Surrogate-model predictions

ML-predicted HSE predicts that the complex formed by a B dopant on a Hf site and a Fe interstitial (B_Hf–Fe_i) in polar orthorhombic HfO2 in Pca21, orthorhombic (remark: shallow levels aren't counted) has a triple acceptor level (-3/-2) above Ev of 5.34 eV.